Hf2ScAgS6(10-11) (P-31m), from the bulk band edges / ML-HSE06 hybrid DFT / ionisation energy 6.36 eV
a-Sb32Te38Se30 (at.%) / ML-r²SCAN+rVV10 (remark: a learned potential made the glass) / modulus of elasticity in tension 20.2 GPa
MnLi2SiS4 (Pmn21) / ML-HSE06 hybrid DFT / estimated band gap 3.94 eV
Rb3P4OBr2Sb4F7 (P1) / ML-HSE06 hybrid DFT / clamped-ion dielectric permittivity ε(∞) 3.57